Estimates, from a fitted model

compound | ML-estimated bulk modulus [GPa]
ZrSi4O18C = 33
Cr$_4$N$_2$C = 280
ScNbAlF = 120
Li6DySb3 = 39
AsIO$_4$ = 35
Ba$_4$SnSb$_3$ = 31
Ho3Se4O12F (space group P63mc) = 55
TaScDy$_2$O$_7$ = 160
In$_4$HfSiSe$_{10}$ = 34
HRh = 220
NaDy$_{0.3}$Nd$_{0.7}$Ga$_4$S$_8$ = 45
Zr$_2$B$_3$ = 210
Gd2Si4N6C = 160
Ti$_{0.15}$Sn$_{0.85}$O$_2$ (space group Pa$\bar{3}$, no. 205) = 210
Pt$_3$CdS$_4$ = 120
CsBaF3 = 37
RuMoMn = 230
YbCu12 = 130
NbVCr2O8 = 120
InSbTe$_3$ = 33
Sc$_2$Mn$_{0.9}$Cd$_{0.1}$Se$_4$ = 68
Cu$_2$Al$_2$Ce = 90
InSeCl = 24
ErSi$_{0.2}$Ni$_{0.8}$Bi = 90
CaCS3 = 37
Al$_4$TiCa$_6$Ge$_7$ = 60
V$_2$Sc (space group Fd$\bar{3}$m, no. 227) = 110
YGeCS2 = 52
S8SbV6 = 90
GeClO = 16
Nb$_6$Sn$_6$CrSrO$_{25}$ = 90
FeNO3 = 62